# Neural-network predictions (not calculations)

* Bi2HgSe2S2 (space group R-3m): ML-HSE06 estimated band gap 1.04 eV
* monoclinic LaAcGaN3 (space group #15): ML-HSE06 estimated band gap 2.63 eV